Calculated results with some random noise added

With approximate hybrid DFT (HSE06), we obtain for the carbon-carbon pair ($\mathrm{C_{Si}}$–$\mathrm{C_{Si}}$) in Si a double acceptor level (-2/-1) above E$_v$ of 0.64 eV. Calculations on the magnesium-boron pair ($\mathrm{Mg_{C}}$–$\mathrm{B_{C}}$) in cubic diamond (C) with approximate hybrid DFT (HSE06) yield a pairing energy for $\mathrm{B_{C}}$′ + $\mathrm{Mg_{C}}^{•}$ → ($\mathrm{B_{C}}$–$\mathrm{Mg_{C}}$)$^{×}$ (energy cost of separating the pair) of 1.74 eV. With approximate DFT (r2SCAN), we obtain for Be migration by the interstitial mechanism in GaN in P63mc (wurtzite, charge +2) a migration barrier in the (0 0 1) plane of 0.32 eV. With approximate hybrid DFT (HSE06), we obtain for the magnesium-magnesium pair ($\mathrm{Mg_{B}}$–$\mathrm{Mg_{B}}$) in hexagonal BN (remark: Mg_B–Mg_B can rearrange into a lower defect) a pairing energy for neutral defects (energy cost of separating the pair) of 3.19 eV. With approximate hybrid DFT (HSE06), we obtain for the selenium-selenium pair ($\mathrm{Se_{P}}$–$\mathrm{Se_{P}}$) in indium phosphide InP a pairing energy for $\mathrm{Se_{P}}^{•}$ + $\mathrm{Se_{P}}^{•}$ → ($\mathrm{Se_{P}}$–$\mathrm{Se_{P}}$)$^{••}$ (energy cost of separating the pair) of 0.02 eV. Calculations on Al on Si's site next to F on O's site in alpha-quartz SiO2 in P3221 with approximate hybrid DFT (HSE06) yield a pairing energy for $\mathrm{Al_{Si}}$′ + $\mathrm{F_{O}}^{•}$ → ($\mathrm{Al_{Si}}$–$\mathrm{F_{O}}$)$^{×}$ (energy cost of separating the pair) of 1.67 eV. With approximate hybrid DFT (HSE06), we obtain for the vacancy-zinc pair ($\mathrm{v_{In}}$–$\mathrm{Zn_{Ga}}$) in indium gallium zinc oxide InGaZnO$_4$ in P2/m (ordered mixed crystal) (remark: Zn_Ga–v_In(+1) can rearrange into a lower defect; the host may rearrange around Zn_Ga–v_In(+1); a lower state of Zn_Ga–v_In(+1) may be missing; Zn_Ga–v_In can rearrange into a lower defect; the host may rearrange around v_In(0)) a pairing energy for $\mathrm{Zn_{Ga}}^{•}$ + $\mathrm{v_{In}}^{×}$ → ($\mathrm{Zn_{Ga}}$–$\mathrm{v_{In}}$)$^{•}$ (energy cost of separating the pair) of 1.04 eV. Calculations on tungsten-vacancy-assisted migration of tungsten-site chromium in W with approximate DFT (r2SCAN) (remark: The final single points moved r2SCAN's barrier by +0.25 eV, so it depends on the k-points, or on which electronic state a run finds) yield a migration barrier in all three dimensions of 1.66 eV.